According to ML-HSE06+SOC, a Zn0.75Mg0.25O/Ga0.5625Al0.4375N heterostructure, strained to GaN (0001) (remark: this method failed a lab check) has a VBO (Mg0.25Zn0.75O relative to Al0.4375Ga0.5625N) of 0.17 eV.
According to ML-HSE06+SOC, a Mg0.375Hg0.625Te/Mg0.3125Cd0.6875Te heterostructure, strained to CdTe (001) (remark: this method failed a lab check) has a VBO (Hg0.625Mg0.375Te relative to Cd0.6875Mg0.3125Te) of 0.29 eV.